According to ML-r²SCAN, the (11-24) surface plane of calcium monotelluride (CaTe) in No. 194 has a surface energy σ of 0.6 J/m^2.

According to ML-r²SCAN, a neutral vacant Pt site (VPt) in CaPt in No. 63 (Pt-rich limit) has a defect formation enthalpy ΔHf of 1.3 eV.

According to ML-r2SCAN with HSE06 band edges, the interface between YIr and GaAs(110) (remark: this method failed a lab check) has an n-SBH of 0.5 eV.

According to ML-r2SCAN+rVV10, Rh4Mg3Te4 in No. 121 has a shear modulus μ of 38 GPa.